Learned estimates of DFT results for real and hypothetical materials (not first-principles results)

We ran ML-r2SCAN+rVV10 with HSE06 band edges on a Cl substitutional on O in Bi2O2(SeO3) (Aem2) (remark: further charges may be stable) and found that its transition level above valence band (+1/0) is 2.5 eV.
We ran ML-r²SCAN on Ti4GaPN2 (P-6m2) and found that its predicted band gap is 0.0 eV.
When Ba2AgAs (Fm-3m) is calculated with ML-r2SCAN+rVV10, the hole mass is 0.21 m_e.
We ran ML-r2SCAN with HSE06 band edges on Cd on Zn's site in CdZnGe2P4 (I-4) (in the growth that favours it most) (remark: further charges may be stable) and found that its formation energy with Fermi level in mid gap is 0.0 eV.
We ran ML-r²SCAN on CaNb2Si2PdPt2 (P4/mmm) and found that its plasma frequency is 3.3 eV.
When a Ni(001)/BAs(110) stack is calculated with ML-r2SCAN+rVV10 (remark: this method failed a lab check), the work of separation is 3.0 J/m².
When the (0001) surface of Lu3Ti2Bi3 (P63/mcm) is calculated with ML-r2SCAN+rVV10, the work function is 3.3 eV.
We ran ML-HSE on ErAsSe4 (I41/a) and found that its electronic permittivity is 9.
When a Li substitutional on Cd in CdBeTe2 (I-42d) is calculated with ML-r2SCAN+rVV10 with HSE06 band edges (remark: further charges may be stable), the transition level above valence band (0/-1) is 0.1 eV.
When C vacancy migration in cobalt monocarbide (P-6m2) (path: the easiest) is calculated with ML-r2SCAN on a learned potential's paths, the migration barrier is 1.6 eV.
When a Zn(0001)/LaInO3(100) stack is calculated with ML-r2SCAN+rVV10 (remark: this method failed a lab check), the work of separation is 1.0 J/m².
When GaN(0001) contacted by ScZn12 is calculated with ML-r²SCAN, the interface energy is 1.1 J/m².